Calculated results with some random noise added

We ran approximate DFT-HSE06 on substitutional C on the O site neighboring an O-site vacancy (C_{O}–V_{O}) in monoclinic hafnia and found that its binding energy for (C_{O}–V_{O}) (q = -1) formed from C_{O} (q = -2) + V_{O} (q = +1) (> 0 is attractive) is 1.25 eV.